Machine-learning estimates, not calculations

{"compound": "bixbyite yttrium oxide", "system": "migration of the Cl(O)–V(O) pair, q=+1", "method": "ML-predicted r2SCAN meta-GGA", "migration barrier [eV]": 2.66}